Surrogate-model predictions for real and hypothetical materials (not first-principles results).

ML-r²SCAN run on CsCe2Mg3 (Pbcm) finished: estimated electronic band gap = 0.0 eV
ML-r²SCAN run on KAs2N5 (Cc) finished: high-frequency dielectric constant ε_∞ = 3.8
ML-r2SCAN with HSE06 band edges run on Zr2Pd/AlGaSb2(001) (remark: this method failed a lab check) finished: Schottky barrier Φ_n = 0.4 eV
ML-RPBE run on RaSeS2 (P-421m), (100) surface finished: N adsorption energy (RPBE) = 1.8 eV
ML-r²SCAN run on MgV (Pm-3m) finished: estimated electronic band gap = 0.0 eV
ML-r²SCAN run on Bi2O2(SO3) (Pc), (010) surface finished: ionisation energy = 6.1 eV
ML-r2SCAN+rVV10 with HSE06 band edges run on film of hexagonal NiSb(10-10) on rhombohedral LaAlO3(01-12), fit 3 (remark: this method failed a lab check) finished: Schottky barrier Φ_n = 2.5 eV
ML-r2SCAN+U run on EuOI (P4/nmm) finished: α_V/3 at 300 K = 17 ppm/°C
ML-r²SCAN run on Ti6MgAu(111) surface (Pm-3) finished: surface formation energy = 1.9 J/m²
ML-r2SCAN+rVV10 run on Li9MgRhPd7In6 (P2) finished: heat of formation = -0.5 eV/atom
ML-r2SCAN+rVV10 run on amorphous C52B9H23N16 at 2.562 g/cm³ (remark: a learned potential made the glass) finished: formation energy = 0.1 eV/atom
ML-r2SCAN with HSE06's shift run on amorphous Si84N16 oxynitride with 20% N (remark: a learned potential made the glass; this method failed a lab check) finished: estimated Tauc optical gap = 5.4 eV
ML-r²SCAN run on LuYS2F2 (P4mm) finished: hole effective mass m_h* = 0.7 mₑ
ML-r²SCAN run on VGeP (C2/m), Ge and V on each other's sites, charge: 0 finished: formation energy of a close antisite pair = 3.7 eV
ML-r²SCAN run on GdP7O19 (P321) (remark: without LO-TO splitting) finished: highest phonon wavenumber at q = 0 (without LO–TO splitting) = 1398 cm-1
ML-r2SCAN+rVV10 run on BaAsSe3 homobilayer (remark: this method failed a lab check) finished: interfacial work of separation = 0.28 J/m²
ML-r²SCAN run on Ge3MoN3(100) surface (P2_1/c) finished: work function φ = 4.8 eV
ML-r2SCAN+rVV10 with HSE06 band edges run on P63/mmc Ti(10-10) on Fm-3m Li2O(111), fit 2 (remark: this method failed a lab check) finished: Schottky barrier Φ_n = 2.5 eV
ML-r2SCAN+U and HSE06 run on Mg3FeO4 (P2_1/m) finished: high-frequency dielectric constant ε_∞ = 3.4
an ML model of a dielectric-dependent hybrid with spin–orbit coupling run on Ba0.5Sr0.5Ti0.5Ge0.5O3/KTaO3 on KTaO3(001) (remark: this method failed a lab check) finished: conduction band offset (KTaO3 relative to Ba0.5Sr0.5Ti0.5Ge0.5O3) = -0.9 eV
ML-DD-RSH-CAM run on C6H2F4 (P2_1/c), point defect Vac_C (remark: further charges may be stable) finished: (-1/0) charge transition level above the VBM = 5.3 eV
ML-DD-RSH-CAM run on Li4ZrS4 (C2/m), S vacancy (remark: further charges may be stable) finished: (-1/0) charge transition level above the VBM = 3.1 eV
ML-r2SCAN with HSE06 band edges run on MgAg on 4H-SiC(000-1) (remark: this method failed a lab check) finished: Schottky barrier Φ_n = 2.2 eV
ML-r²SCAN run on Zr2VSn(111) surface (Fm-3m) finished: surface formation energy = 1.7 J/m²
ML-r2SCAN+rVV10 run on Cd(0001)/single-layer TiS3 finished: unrelaxed separation energy per unit area = 0.6 J/m²
ML-r2SCAN+rVV10 with HSE06 band edges run on film of cubic ZrN(100) on rhombohedral CdCl2(0001) (remark: this method failed a lab check) finished: Schottky barrier Φ_n = 0.2 eV
ML-r²SCAN run on Sc6C2O3N (C2/m) finished: bulk modulus B_0 = 186 GPa
ML-r²SCAN run on KPuInS4 (P2_1/m) finished: estimated electronic band gap = 0.4 eV
ML-r²SCAN run on NdBi2O4F (P4/mmm) finished: modulus of elasticity in shear = 38 GPa
ML-r²SCAN run on Li3N(110) surface (Pm-3n) finished: ionisation energy = 2.5 eV
ML-r²SCAN run on LaNi–ZrO2 interface (remark: a learned potential made the glass) finished: unrelaxed interfacial separation energy per unit area = 3.4 J/m²
ML-r2SCAN+rVV10 run on Th4AgAs3 (Pm-3m) finished: heat of formation = -1.1 eV/atom